Approximate values from a learned model for real and hypothetical materials (not calculations)

Calculations on the CaSn0.75Ti0.25O3/LaGa0.75Sc0.25O3 heterojunction on YInO3(001) with an ML model of a dielectric-dependent hybrid with spin–orbit coupling (remark: this method failed a lab check) yield an electron barrier from the first layer into the second layer of 1.57 eV.
With an ML model of a dielectric-dependent hybrid with spin–orbit coupling, we obtain for the potassium tantalate/La0.5Bi0.5In0.5Y0.5O3 heterojunction on Ba0.5Sr0.5HfO3(001) (remark: this method failed a lab check) an electron barrier from the first layer into the second layer of 1.22 eV.